Estimates, from a fitted model

ML-estimated bulk modulus [GPa]:
CeRu4Sn12 | 100
In1.5Fe0.5O3 | 190
Mg0.97SiCd0.03O3 | 150
Zr2.86O0.55N3.45 | 220
GdSbO4 | 150
In4Bi2O9 | 120
CH17S3N5 | 10
CaW3O10 | 90
HfNbScMo | 120
SrV2BiClO7 | 57
Rb2IrO3 | 47
Mo4Er2Al3Se3 | 120
GaFe2Si2 | 160
Cr0.6Mn0.6Fe0.6Co0.6Ni0.45Pt0.15O4 | 180
Cs0.83Fe1.72Se1.6Te0.4 | 23
GaZnO2 | 130
ScMgTe3 | 38
Sr3Ca17MnAgO24 | 110
TaMg2 | 80
Al0.4Fe0.6O2H [Pmn21] | 160
KCrCl4 | 16
SP0.97Sb0.03 | 11
LaPd2Si [Fm-3m] | 100
CuTePb2O6 | 100